Estimates from a network trained on simulations (not first-principles results):

[ML-r²SCAN+rVV10] Rh(111) bonded to ZrSi2(001) (C49 structure) (remark: this method failed a lab check): ideal work of separation = 4.81 J/m²
[ML-DFT (r2SCAN)] Re (P63/mmc), isolated Cu solute atom: heat of solution with respect to the pure elemental solute = 0.74 eV
[ML-hybrid DFT (HSE06)] Al2O3 (Pbcn), V on Al's site (remark: further charges may be stable): (0/1+) charge transition level above the VBM = 2.55 eV
[ML-r²SCAN with HSE06 band edges] Hf2Al2Ca2O9 (Pbcn), Cu on the Al site (Cu_Al), in the growth that favours it most (remark: further charges may be stable): ΔH_f (E_F = E_VBM + E_g/2) = 0.61 eV